## KClO4 in Cmcm
ML-HSE06 results
ε_inf: 2.11